Q: What does ML-r2SCAN give for FeZr6As (space group P4/mmm)?
A: The ε_1 at 633 nm is -2.0.

Task: estimate the ML-r2SCAN result for As1 Ge1 Mo2 N2 Sc3 (space group P4/nmm).
Answer: ε_1 at 633 nm 5.3

Task: estimate the ML-r²SCAN+rVV10 result for Ir1 Rh1 Tl4 (space group P2/m).
Answer: ε_1 at 633 nm -1.6

Q: What does ML-r2SCAN give for In1 Rh2 Ti3 (space group P-3m1)?
A: The ε_1 at 633 nm is 1.7.

Q: What does ML-r²SCAN+rVV10 give for In4 Pb1 S8 Th1 (space group R3m)?
A: The ε_1 at 633 nm is 7.8.

Q: What does ML-r2SCAN give for Ni3 Sb1 Sn1 (space group P-6m2)?
A: The ε_1 at 633 nm is -3.7.

Task: estimate the ML-r2SCAN result for Hf1 Ni4 Sc2 Si4 (space group Immm).
Answer: ε_1 at 633 nm 5.1

Q: What does ML-r2SCAN give for Rh5 Sc1 Zn4 (space group P4/mmm)?
A: The ε_1 at 633 nm is -0.3.

Task: estimate the ML-r2SCAN result for B4 Cr1 Np1 (space group P6/mmm).
Answer: ε_1 at 633 nm 2.6

Task: estimate the ML-r2SCAN result for Nb6PSe6O2 (space group Pmm2).
Answer: ε_1 at 633 nm 11.8

Task: estimate the ML-r2SCAN result for Au1 B1 Sc3 (space group Imma).
Answer: ε_1 at 633 nm 3.1

Q: What does ML-r2SCAN give for ordered HfGe0.5Si0.5 (space group P21/m)?
A: The ε_1 at 633 nm is 1.3.

Task: estimate the ML-r2SCAN result for Ce7Sm14Ta2Be3Ru14 (space group C2/c).
Answer: ε_1 at 633 nm 3.2

Task: estimate the ML-r2SCAN result for Ga4 La1 Pt2 (space group P42/mnm).
Answer: ε_1 at 633 nm -3.2

Task: estimate the ML-r2SCAN result for In1 Rh2 Sn1 Sr1 (space group P4/nmm).
Answer: ε_1 at 633 nm -6.1

Q: What does ML-r2SCAN give for Ga4 Pd6 Zr1 (space group P-6m2)?
A: The ε_1 at 633 nm is -1.1.